Estimated by a model fitted to DFT

At the ML-r2SCAN+rVV10 level, hexagonal Ru(10-11) on top of cubic CsPbCl₃(100) (remark: this method failed a lab check: work of separation) shows a work of interfacial separation of 1.09 J/m^2. According to ML-r2SCAN+rVV10, monoclinic TiO(001) on top of orthorhombic Sr₂Ge(010) (remark: this method failed a lab check: work of separation) has a work of interfacial separation of 1.51 J/m^2. At the ML-r2SCAN+rVV10 level, I4/mmm TiAl3(112) on Fm-3m SnTe(110) (remark: this method failed a lab check: work of separation) shows a work of interfacial separation of 1.1 J/m^2. According to ML-r2SCAN+rVV10, the Co(0001)–Ni₂Si(101) interface (remark: this method has passed no lab check, and failed one on pairs that react) has a work of separation (WoS) of 4.16 J/m^2. At the ML-r2SCAN+rVV10 level, Ti(0001) on RuO2(101) (rutile structure) (remark: this method has passed no lab check, and failed one on pairs that react) shows a work of separation (WoS) of 7.08 J/m^2. At the ML-r2SCAN+rVV10 level, R-3m Ba3Nb2O8(01-12) on Fd-3m CoCr2O4(110) shows a work of interfacial separation of 1.67 J/m^2. At the ML-r2SCAN+rVV10 level, tetragonal TiAlN₂(001) [rock salt (100)] on top of cubic SrS(100) (remark: this method failed a lab check: work of separation) shows a work of interfacial separation of 0.81 J/m^2. According to ML-r2SCAN+rVV10, cubic perovskite RbCaF₃(110) on top of rhombohedral RbDyO₂(10-14) has a work of interfacial separation of 0.72 J/m^2. According to ML-r2SCAN+rVV10, orthorhombic Ir₂Si(010) on top of orthorhombic perovskite YScO₃(100) (remark: this method failed a lab check: work of separation) has a work of interfacial separation of 1.84 J/m^2. At the ML-r2SCAN+rVV10 level, hexagonal Ti₂InN(0001) on top of tetragonal TiH₂(101) shows a work of interfacial separation of 3.95 J/m^2. At the ML-r2SCAN+rVV10 level, orthorhombic Zn₂SnO₄(010) [spinel (110)] on top of cubic BAs(110) shows a work of interfacial separation of 2.69 J/m^2. According to ML-r2SCAN+rVV10, A15 Nb₃Au(100) on top of D03 LaMg₃(100) has a work of interfacial separation of 2.87 J/m^2. At the ML-r2SCAN+rVV10 level, hexagonal Co(0001) on top of monoclinic In₂Ge₂O₇(110) (remark: this method failed a lab check: work of separation) shows a work of interfacial separation of 1.58 J/m^2. According to ML-r2SCAN+rVV10, the Ag(001)–Nb₂C(01−11) interface (remark: this method has passed no lab check, and failed one on pairs that react) has a work of separation (WoS) of 2.39 J/m^2. According to ML-r2SCAN+rVV10, orthorhombic BaPd(010) on top of cubic Laves phase YRh₂(111) has a work of interfacial separation of 1.84 J/m^2. According to ML-r2SCAN+rVV10, the Be(0001)–Y₂SiO₅(001) interface (remark: this method failed a lab check: a work of adhesion's change between two substrates) has a work of separation (WoS) of 1.09 J/m^2. At the ML-r2SCAN+rVV10 level, Ag(001) on SrO(110) (rock salt structure) (remark: this method failed a lab check: a work of adhesion's change between two substrates) shows a work of separation (WoS) of 0.99 J/m^2. At the ML-r2SCAN+rVV10 level, B2 NdCd(100) on top of tetragonal Si₃Ge(110) [diamond structure (100)] (remark: this method failed a lab check: work of separation) shows a work of interfacial separation of 3.31 J/m^2. According to ML-r2SCAN+rVV10, trirutile ZnSb₂O₆(100) on top of cubic perovskite RbCaF₃(100) has a work of interfacial separation of 0.84 J/m^2. At the ML-r2SCAN+rVV10 level, C11b TaNi₂(001) on top of tetragonal Y₂BiO₂(103) shows a work of interfacial separation of 2.39 J/m^2. According to ML-r2SCAN+rVV10, hexagonal Pt₂Ge(11-21) on top of cubic ScAuSn(110) (remark: this method failed a lab check: work of separation) has a work of interfacial separation of 2.82 J/m^2. According to ML-r2SCAN+rVV10, antifluorite Rh₂P(100) on top of hexagonal Hf(0001) has a work of interfacial separation of 5.93 J/m^2. According to ML-r2SCAN+rVV10, Pm-3m ScAl3(110) on P21/m Nb2Se3(10-1) has a work of interfacial separation of 1.37 J/m^2. According to ML-r2SCAN+rVV10, hexagonal CrSb(10-10) on top of tetragonal AgAlSe₂(101) (remark: this method failed a lab check: work of separation) has a work of interfacial separation of 0.87 J/m^2.